{"compound": "single-layer MoSi2N4 on an As(01-12) electrode", "method": "ML-r2SCAN+rVV10 with HSE06 band edges", "remark": "this method failed a lab check", "electron barrier height [eV]": 0.8}
{"compound": "monolayer GeS on Bi(01-12)", "method": "ML-r2SCAN+rVV10 with HSE06 band edges", "remark": "this method failed a lab check", "electron barrier height [eV]": 1.1}
{"compound": "single-layer MoS2 on a ZrC(100) electrode", "method": "ML-r2SCAN+rVV10 with HSE06 band edges", "remark": "this method failed a lab check", "electron barrier height [eV]": 0.2}
{"compound": "single-layer GeSe on a Bi(01-12) electrode", "method": "ML-r2SCAN+rVV10 with HSE06 band edges", "remark": "this method failed a lab check", "electron barrier height [eV]": 1.0}
{"compound": "single-layer BiOCl on an AuIn2(111) electrode", "method": "ML-r2SCAN+rVV10 with HSE06 band edges", "remark": "this method failed a lab check", "electron barrier height [eV]": -0.3}
{"compound": "monolayer HfSe2 on Hf(0001)", "method": "ML-r2SCAN+rVV10 with HSE06 band edges", "remark": "this method failed a lab check", "electron barrier height [eV]": 0.2}
{"compound": "single-layer GeS on a Pb(110) electrode", "method": "ML-r2SCAN+rVV10 with HSE06 band edges", "remark": "this method failed a lab check", "electron barrier height [eV]": 0.8}
{"compound": "single-layer WSi2N4 on an Ag(100) electrode", "method": "ML-r2SCAN+rVV10 with HSE06 band edges", "remark": "this method failed a lab check", "electron barrier height [eV]": 0.6}
{"compound": "single-layer PtS2 on a Cd(10-10) electrode", "method": "ML-r2SCAN+rVV10 with HSE06 band edges", "remark": "this method failed a lab check", "electron barrier height [eV]": 0.7}
{"compound": "single-layer ZrS2 on a VN(100) electrode", "method": "ML-r2SCAN+rVV10 with HSE06 band edges", "remark": "this method failed a lab check", "electron barrier height [eV]": 0.3}
{"compound": "single-layer PdSe2 on a HfN(100) electrode", "method": "ML-r2SCAN+rVV10 with HSE06 band edges", "remark": "this method failed a lab check", "electron barrier height [eV]": 1.0}
{"compound": "single-layer HfS2 on a Sn(100) electrode", "method": "ML-r2SCAN+rVV10 with HSE06 band edges", "remark": "this method failed a lab check", "electron barrier height [eV]": 0.3}
{"compound": "single-layer WSSe (S side down) on an Al(111) electrode", "method": "ML-r2SCAN+rVV10 with HSE06 band edges", "remark": "this method failed a lab check", "electron barrier height [eV]": 0.4}
{"compound": "single-layer SnS on a Pt3Sn(111) electrode", "method": "ML-r2SCAN+rVV10 with HSE06 band edges", "remark": "this method failed a lab check", "electron barrier height [eV]": 1.1}
{"compound": "monolayer ZrNCl on TiS2", "method": "ML-r2SCAN+rVV10 with HSE06 band edges", "remark": "this method failed a lab check", "electron barrier height [eV]": 1.4}
{"compound": "single-layer Bi2Te3 on a TaN(110) electrode", "method": "ML-r2SCAN+rVV10 with HSE06 band edges", "remark": "this method failed a lab check", "electron barrier height [eV]": -0.7}
{"compound": "single-layer PdS2 on a Bi(0001) electrode", "method": "ML-r2SCAN+rVV10 with HSE06 band edges", "remark": "this method failed a lab check", "electron barrier height [eV]": 0.4}
{"compound": "monolayer WSSe (S side down) on TiS2", "method": "ML-r2SCAN+rVV10 with HSE06 band edges", "remark": "this method failed a lab check", "electron barrier height [eV]": 1.7}
{"compound": "single-layer MoSe2 on a Pt3Sn(111) electrode", "method": "ML-r2SCAN+rVV10 with HSE06 band edges", "remark": "this method failed a lab check", "electron barrier height [eV]": 0.8}
{"compound": "monolayer Bi2Te3 on Tl(0001)", "method": "ML-r2SCAN+rVV10 with HSE06 band edges", "remark": "this method failed a lab check", "electron barrier height [eV]": -0.8}
{"compound": "single-layer PtTe2 on a Td-WTe2 electrode", "method": "ML-r2SCAN+rVV10 with HSE06 band edges", "remark": "this method failed a lab check", "electron barrier height [eV]": 0.8}
{"compound": "single-layer ZrNCl on a PdTe2 electrode", "method": "ML-r2SCAN+rVV10 with HSE06 band edges", "remark": "this method failed a lab check", "electron barrier height [eV]": 0.3}
{"compound": "single-layer PtSe2 on a V(100) electrode", "method": "ML-r2SCAN+rVV10 with HSE06 band edges", "remark": "this method failed a lab check", "electron barrier height [eV]": 1.8}
{"compound": "monolayer SnO on 1T-TaSe2", "method": "ML-r2SCAN+rVV10 with HSE06 band edges", "remark": "this method failed a lab check", "electron barrier height [eV]": 2.7}
{"compound": "single-layer TiS3 on an Os(10-10) electrode", "method": "ML-r2SCAN+rVV10 with HSE06 band edges", "remark": "this method failed a lab check", "electron barrier height [eV]": 0.1}
{"compound": "single-layer MoTe2 on a Tl(10-10) electrode", "method": "ML-r2SCAN+rVV10 with HSE06 band edges", "remark": "this method failed a lab check", "electron barrier height [eV]": 0.4}
{"compound": "single-layer PtSe2 on a RuAl(110) electrode", "method": "ML-r2SCAN+rVV10 with HSE06 band edges", "remark": "this method failed a lab check", "electron barrier height [eV]": 1.1}
{"compound": "single-layer MoTe2 on a Pt(111) electrode", "method": "ML-r2SCAN+rVV10 with HSE06 band edges", "remark": "this method failed a lab check", "electron barrier height [eV]": 0.9}
{"compound": "single-layer WSSe (S side down) on a Cu(100) electrode", "method": "ML-r2SCAN+rVV10 with HSE06 band edges", "remark": "this method failed a lab check", "electron barrier height [eV]": 0.5}
{"compound": "single-layer TiS3 on a Zn(0001) electrode", "method": "ML-r2SCAN+rVV10 with HSE06 band edges", "remark": "this method failed a lab check", "electron barrier height [eV]": 0.2}
{"compound": "single-layer WSSe (S side down) on a NiTe2 electrode", "method": "ML-r2SCAN+rVV10 with HSE06 band edges", "remark": "this method failed a lab check", "electron barrier height [eV]": 0.6}